Estimated by a model fitted to DFT

{"compound": "In (101) on a NaInS2 (10-11) substrate", "method": "estimated r²SCAN+rVV10", "remark": "this method failed a lab check: work of separation", "work of separation (WoS) [J m-2]": 0.4}
{"compound": "Rh (111) in contact with C-terminated Ti3AlC (001)", "method": "estimated r²SCAN+rVV10", "remark": "this method has passed no lab check, and failed one on pairs that react", "interfacial cleavage energy [J m-2]": 4.7}
{"compound": "Ag2F (01-11) on an AuI (001) substrate", "method": "estimated r²SCAN+rVV10", "remark": "this method failed a lab check: work of separation", "work of separation (WoS) [J m-2]": 0.4}
{"compound": "P63/mmc Tb(10-10) on Fm-3m ThN(111)", "method": "estimated r²SCAN+rVV10", "work of separation (WoS) [J m-2]": 3}
{"compound": "PtSe2 (0001) on a RbHgF3 (100) substrate", "method": "estimated r²SCAN+rVV10", "remark": "this method failed a lab check: work of separation", "work of separation (WoS) [J m-2]": 0.5}
{"compound": "NbTe4 (111) on a TaNi3 (010) substrate", "method": "estimated r²SCAN+rVV10", "work of separation (WoS) [J m-2]": 3.1}
{"compound": "MnPd (110) on an YH2 (110) substrate", "method": "estimated r²SCAN+rVV10", "work of separation (WoS) [J m-2]": 2.1}
{"compound": "Ni (111) in contact with B-terminated AlB2 (0001)", "method": "estimated r²SCAN+rVV10", "remark": "this method has passed no lab check, and failed one on pairs that react", "interfacial cleavage energy [J m-2]": 4.3}
{"compound": "AlP (110) on a LiBr (110) substrate", "method": "estimated r²SCAN+rVV10", "work of separation (WoS) [J m-2]": 0.9}
{"compound": "P4/mmm FeNi(100) on R3c BaB2O4(11-20)", "method": "estimated r²SCAN+rVV10", "remark": "this method failed a lab check: work of separation", "work of separation (WoS) [J m-2]": 0.8}
{"compound": "TaC (100) on a RhTe (10-11) substrate", "method": "estimated r²SCAN+rVV10", "work of separation (WoS) [J m-2]": 1.7}
{"compound": "V3Sb (100) on a NdCd (100) substrate", "method": "estimated r²SCAN+rVV10", "work of separation (WoS) [J m-2]": 2.9}
{"compound": "YZn (110) on a Co2MnSi (110) substrate", "method": "estimated r²SCAN+rVV10", "work of separation (WoS) [J m-2]": 3.1}
{"compound": "KMgF3 (100) on a SrGa4O7 (100) substrate", "method": "estimated r²SCAN+rVV10", "work of separation (WoS) [J m-2]": 1.1}
{"compound": "Ta (110) in contact with KCl (110)", "method": "estimated r²SCAN+rVV10", "remark": "this method failed a lab check: a work of adhesion's change between two substrates", "interfacial cleavage energy [J m-2]": 0.6}
{"compound": "Co2Si (100) on a RbCl (110) substrate", "method": "estimated r²SCAN+rVV10", "remark": "this method failed a lab check: work of separation", "work of separation (WoS) [J m-2]": 0.6}